Crystal & Space group & Functional & Hole mass [m_e] \\
\hline
(P2Br6)Cl2 & P-1 & ML-r2SCAN+rVV10 & 3.20 \\
InYV$_2$O$_8$ & I$\bar{4}$m2, no. 119 & ML-r²SCAN & 3.7 \\